A fitted model's guesses for materials that may not exist (not first-principles results):

[ML-r2SCAN] BiLaPuO6 (No. 163): splitting between the top valence band and the next same-spin band = 0.014 eV
[ML-r2SCAN+U] K2PuMoO6 (No. 160): splitting between the top valence band and the next same-spin band = 0.102 eV
[ML-r2SCAN+U] NaUICl4 (No. 12): splitting between the top valence band and the next same-spin band = 0.024 eV
[ML-r2SCAN+U] TlCuCrI6 (No. 5): splitting between the top valence band and the next same-spin band = 0.067 eV